Task: estimate the ML-DFT-r2SCAN result for orthorhombic Nb2CoSi2 in Immm.
Answer: reflectance (550 nm) 49.8 %